HfRhPtIn [No. 216] / ML-r²SCAN / ε2^inter(1 eV) 23.2
CeCoSi3 [No. 107] / ML-r²SCAN / ε2^inter(1 eV) 34.6
ScRhCuGa [I-4m2] / ML-r²SCAN / ε2^inter(1 eV) 31.3
VPt7 [No. 225] / ML-r²SCAN / ε2^inter(1 eV) 67
Tb2ScGa6 [Pbam] / ML-r²SCAN / ε2^inter(1 eV) 31.1
Pd4Pt5Au4 [No. 87] / ML-r²SCAN / ε2^inter(1 eV) 54.9
MgTiAu2 [No. 123] / ML-r²SCAN / ε2^inter(1 eV) 28.9
Hf2Nb2Zn [No. 139] / ML-r²SCAN / ε2^inter(1 eV) 33.5
Ag3GeTe4 [R3m] / ML-r²SCAN+rVV10 / ε2^inter(1 eV) 11.2
InLaMg6 [No. 38] / ML-r²SCAN / ε2^inter(1 eV) 55.3
Sc4PTe2 [No. 63] / ML-r²SCAN / ε2^inter(1 eV) 21.7
NiLaP [No. 31] / ML-r²SCAN / ε2^inter(1 eV) 18.1